{"compound": "Fe₁₆O₃₁Sr₃V₂", "space_group": "P1̄", "method": "ML-DFT-r2SCAN", "directionally averaged lattice thermal conductivity κl at 300 K for a monoisotopic composition (Peierls–Boltzmann equation, r2SCAN) [W/m·K]": 3.12}
{"compound": "Ga₆MoO₁₂", "space_group": "R3̄", "method": "ML-DFT-r2SCAN", "directionally averaged lattice thermal conductivity κl at 300 K for a monoisotopic composition (Peierls–Boltzmann equation, r2SCAN) [W/m·K]": 2.85}
{"compound": "Yb(SeO3)Br", "space_group": "Pnma", "system": "at 300 K", "method": "ML-DFT-r2SCAN", "lattice thermal conductivity κ_pure of isotopically pure material [W/m·K]": 1.54}
{"compound": "ordered Hf₀.₅Ti₀.₅NiSn", "space_group": "Pm", "system": "temperature: 300", "method": "ML-DFT-r2SCAN", "directionally averaged lattice thermal conductivity κl at 300 K for a monoisotopic composition (Peierls–Boltzmann equation, r2SCAN) [W/m·K]": 12.8}
{"compound": "Na2Mg2Te3", "space_group": "P-3", "method": "ML-DFT-r2SCAN", "directionally averaged lattice thermal conductivity κl at 300 K for a monoisotopic composition (Peierls–Boltzmann equation, r2SCAN) [W/m·K]": 0.86}
{"compound": "BaFe₃Mn₃Na₃O₂₈Ti₉", "space_group": "Cm", "system": "T = 300 K", "method": "ML-r2SCAN+U", "lattice thermal conductivity κ_pure of isotopically pure material [W/m·K]": 3.3}
{"compound": "PbSe₃SnSr", "space_group": "I4mm", "system": "temperature: 300", "method": "ML-r2SCAN+rVV10", "directionally averaged lattice thermal conductivity κl at 300 K for a monoisotopic composition (Peierls–Boltzmann equation, r2SCAN) [W/m·K]": 1.36}
{"compound": "In4Si7Ge7C14N4", "space_group": "Pmn21", "method": "ML-DFT-r2SCAN", "directionally averaged lattice thermal conductivity κl at 300 K for a monoisotopic composition (Peierls–Boltzmann equation, r2SCAN) [W/m·K]": 83}
{"compound": "Bi₃LaSr₃", "space_group": "P2₁3", "system": "T = 300 K", "method": "ML-r2SCAN+rVV10", "lattice thermal conductivity κ_pure of isotopically pure material [W/m·K]": 1.11}
{"compound": "AgBa₂O₆Te", "space_group": "I4/m", "system": "T = 300 K", "method": "ML-DFT-r2SCAN", "lattice thermal conductivity κ_pure of isotopically pure material [W/m·K]": 2.29}
{"compound": "CdMg4Se5", "space_group": "I-4m2", "system": "temperature: 300", "method": "ML-r2SCAN+rVV10", "directionally averaged lattice thermal conductivity κl at 300 K for a monoisotopic composition (Peierls–Boltzmann equation, r2SCAN) [W/m·K]": 8.8}
{"compound": "ordered In₃AsSe₂.₅S₀.₅", "space_group": "P1", "method": "ML-r2SCAN+rVV10", "directionally averaged lattice thermal conductivity κl at 300 K for a monoisotopic composition (Peierls–Boltzmann equation, r2SCAN) [W/m·K]": 3.11}
{"compound": "ordered Zn₀.₅Mg₂.₅As₂", "space_group": "P3̄m1", "method": "ML-DFT-r2SCAN", "directionally averaged lattice thermal conductivity κl at 300 K for a monoisotopic composition (Peierls–Boltzmann equation, r2SCAN) [W/m·K]": 1.57}
{"compound": "AgNa₇Se₈Sn₂", "space_group": "P4̄2₁c", "method": "ML-r2SCAN+rVV10", "directionally averaged lattice thermal conductivity κl at 300 K for a monoisotopic composition (Peierls–Boltzmann equation, r2SCAN) [W/m·K]": 0.45}
{"compound": "pyrite-type zinc disulfide", "system": "temperature: 300", "method": "ML-r2SCAN+rVV10", "directionally averaged lattice thermal conductivity κl at 300 K for a monoisotopic composition (Peierls–Boltzmann equation, r2SCAN) [W/m·K]": 3.03}
{"compound": "ordered Mg₀.₅Zn₀.₅O", "space_group": "P4̄m2", "system": "temperature: 300", "method": "ML-DFT-r2SCAN", "directionally averaged lattice thermal conductivity κl at 300 K for a monoisotopic composition (Peierls–Boltzmann equation, r2SCAN) [W/m·K]": 45}
{"compound": "ZnSnO₃ (zinc metastannate)", "space_group": "R3̄", "system": "T = 300 K", "method": "ML-DFT-r2SCAN", "lattice thermal conductivity κ_pure of isotopically pure material [W/m·K]": 7.0}
{"compound": "Na₂O₇Si₂Zr", "space_group": "P1̄", "system": "T = 300 K", "method": "ML-DFT-r2SCAN", "lattice thermal conductivity κ_pure of isotopically pure material [W/m·K]": 1.91}
{"compound": "BaMgO₁₂PbSiTe₂", "space_group": "P1̄", "system": "temperature: 300", "method": "ML-DFT-r2SCAN", "directionally averaged lattice thermal conductivity κl at 300 K for a monoisotopic composition (Peierls–Boltzmann equation, r2SCAN) [W/m·K]": 3.7}
{"compound": "CsHf₂O₁₂P₃", "space_group": "R3̄c", "system": "T = 300 K", "method": "ML-DFT-r2SCAN", "lattice thermal conductivity κ_pure of isotopically pure material [W/m·K]": 1.98}
{"compound": "MgO₆TeZr", "space_group": "P3̄1c", "system": "T = 300 K", "method": "ML-DFT-r2SCAN", "lattice thermal conductivity κ_pure of isotopically pure material [W/m·K]": 4.4}
{"compound": "Ga₂ReSn", "space_group": "P4₂/mnm", "system": "temperature: 300", "method": "ML-DFT-r2SCAN", "directionally averaged lattice thermal conductivity κl at 300 K for a monoisotopic composition (Peierls–Boltzmann equation, r2SCAN) [W/m·K]": 5.4}
{"compound": "Ba₁₅In₂S₆Te₁₂", "space_group": "P1̄", "system": "T = 300 K", "method": "ML-r2SCAN+rVV10", "lattice thermal conductivity κ_pure of isotopically pure material [W/m·K]": 0.99}
{"compound": "K3SnO4", "space_group": "R-3m", "system": "at 300 K", "method": "ML-r2SCAN+U", "lattice thermal conductivity κ_pure of isotopically pure material [W/m·K]": 2.43}